Q: What does ML-r2SCAN meta-GGA give for the (20-25) facet of GdGaO3 (gadolinium orthogallate) [R-3c]?
A: The surface energy σ is 1.39 J/m2.